Surrogate-model predictions

ML-DFT (r2SCAN) run on Ga3AgN4 (Pm), (013) surface finished: surface formation energy = 1.24 J/m^2